Estimates, from a fitted model

# ML-estimated volume per atom [Å³]; ML-estimated heat of formation [eV/atom]; ML-estimated incompressibility [GPa]; ML-estimated shear modulus [gigapascals]
CoNi₂Sn: 12.83 -0.14 174 56
CaAs₂Rh₂: 17.61 -0.8 103 47.0
CsYSiS₄: 26.8 -1.7 25.4 14.5
Yb2SrNiO5: 12.42 -3.0 133 65
HfPb (Fm-3m): 23.0 -0.26 96 31.2
Lu3Ru29Ge4B10: 12.74 -0.32 268 110
SrPr2PdO5: 14.49 -2.9 132 63
SrCaAsHO5: 12.90 -2.5 74 39.3